{"formula": "monolayer WSe2 on ZrSiTe", "xc": "ML-r2SCAN+rVV10 with HSE06 band edges", "remark": "this method failed a lab check", "electron barrier height [eV]": 1.43}
{"formula": "ZrC(100)/monolayer GaTe junction", "xc": "ML-r2SCAN+rVV10 with HSE06 band edges", "remark": "this method failed a lab check", "electron barrier height [eV]": 0.49}
{"formula": "TiN(100)/monolayer WSe2 junction", "xc": "ML-r2SCAN+rVV10 with HSE06 band edges", "remark": "this method failed a lab check", "electron barrier height [eV]": 0.20}
{"formula": "Nb(110)/monolayer BiOCl junction", "xc": "ML-r2SCAN+rVV10 with HSE06 band edges", "remark": "this method failed a lab check", "electron barrier height [eV]": -0.45}